Machine-learning estimates for possibly hypothetical materials.

With ML-r²SCAN+rVV10, we obtain for amorphous In40Al36Fe24 oxide (remark: a learned potential made the glass) an energy of formation ΔEf of -2.38 eV/atom.

Calculations on 52.8Ga2O3–40GeO2–7.2Ta2O5 glass (mol%) with ML-r²SCAN+rVV10 (remark: a learned potential made the glass) yield an energy of formation ΔEf of -2.03 eV/atom.

With ML-r²SCAN+rVV10, we obtain for 50.4Ta2O5–34.7ZrO2–14.9La2O3 glass (mol%) (remark: a learned potential made the glass) an energy of formation ΔEf of -3.31 eV/atom.

Calculations on amorphous La94Al6 oxynitride with 49% N with ML-r²SCAN+rVV10 (remark: a learned potential made the glass) yield an energy of formation ΔEf of -2.46 eV/atom.